* La<sub>2</sub>RhGa<sub>3</sub> (P6<sub>3</sub>/mmc, hexagonal): ML-r²SCAN G 39.6 GPa